## YSc0.5Al0.5O3/SrTi0.5Zr0.5O3 interface, coherently strained to (001)-oriented Y0.5Bi0.5Sc0.5Lu0.5O3
an ML model of a dielectric-dependent hybrid + SOC results
remark: this method failed a lab check
band offset VBM(first layer) − VBM(second layer): 0.16 eV

## amorphous Ta59Al25Hf16 oxide
ML-r2SCAN with HSE06's shift results
remark: a learned potential made the glass; this method failed a lab check
estimated band gap energy by the Tauc method: 4.82 eV